Surrogate-model predictions for real and hypothetical materials (not calculations).

When a F dopant on an O site (F_O) in C₇H₈O₄ (space group No. 14) is calculated with ML-r2SCAN with HSE06 band edges (remark: further charges may be stable), the (0/-1) charge transition level above the VBM is 4.05 eV.
When V(110) on CoSi2(111) (fluorite structure) is calculated with ML-r2SCAN+rVV10 (remark: this method failed a lab check), the work of separation W_sep is 4.65 J/m2.
When Li₆O₇Ti₂ (space group No. 2) is calculated with ML-DFT (r2SCAN), the r2SCAN electronic dielectric constant is 3.92.
We ran ML-DFT (r2SCAN) on Mn₁₂Si₈TiZr (space group No. 71) and found that its shear modulus of elasticity is 105 GPa.
When InSb/In0.25Al0.75N on AlN(0001) is calculated with ML-HSE06 + SOC (remark: this method failed a lab check), the conduction band lineup (In₀.₂₅Al₀.₇₅N measured from InSb) is 0.76 eV.
We ran ML-r2SCAN+rVV10 on the Sb(011̄2)/1L MoSSe (S side down) junction and found that its unrelaxed work of adhesion is 0.37 J/m2.
We ran ML-DFT (r2SCAN) on La2PtPdZn (space group Imm2) and found that its shear modulus of elasticity is 22.3 GPa.
We ran ML-r2SCAN+rVV10 on Bi(0001) on MoN-ended MoN(11−20) (δ-MoN structure) (remark: this method failed a lab check) and found that its work of separation W_sep is 1.26 J/m2.
We ran ML-r2SCAN+rVV10 on the (01-12) surface of KSc3Te4 (space group P-3m1) and found that its surface energy per unit area is 0.51 J/m2.
When Gd₃O₆Sc(110) (space group No. 36) is calculated with ML-RPBE, the C adsorption energy (RPBE) is 4.60 eV.
We ran ML-PBE0 on Ba₃Gd₆La₂O₁₆Sr (space group No. 121) and found that its total (electronic + ionic) dielectric constant is 30.0.
When N₂OTi₂ (space group No. 15) is calculated with ML-hybrid DFT (HSE06), the estimated bandgap is 2.04 eV.